{"formula": "hexagonal Cu2InTm2(11-20) surface", "sg": "P63/mmc", "xc": "ML-RPBE", "adsorption energy of NH2 by RPBE [eV]": -1.28}
{"formula": "glassy Sr–Sb–Se (21 at.% Sr, 45 at.% Sb and 34 at.% Se)", "xc": "ML-r²SCAN with HSE06's shift", "remark": "a learned potential made the glass; this method failed a lab check", "predicted Tauc gap [eV]": 1.00}
{"formula": "Zr3In on top of AlGaAs2(110)", "xc": "ML-r2SCAN", "interface energy [J/m²]": -0.15}
{"formula": "monoclinic BaHfO7Si2", "sg": "C2", "xc": "ML-r2SCAN", "energy of formation [eV/atom]": -3.35}
{"formula": "tetragonal Ga3Ge", "sg": "I4/mmm", "xc": "ML-HSE06", "predicted band gap [eV]": 0.00}
{"formula": "hexagonal Cs2Ni3S4", "sg": "P63/mmc", "case": "Br on the S site (Br_S)", "xc": "ML-r²SCAN+rVV10 with HSE06 band edges", "remark": "further charges may be stable", "transition level above valence band (+1/0) [eV]": 1.09}
{"formula": "glassy AlSiLaON (18.9 at.% Al, 13.1 at.% Si, 6.6 at.% La, 55.3 at.% O and 6.1 at.% N)", "xc": "ML-r²SCAN+rVV10", "remark": "a learned potential made the glass", "density [g/cm³]": 3.60}
{"formula": "monoclinic BeCs4H6", "sg": "Cm", "xc": "ML-HSE06", "electronic permittivity": 2.81}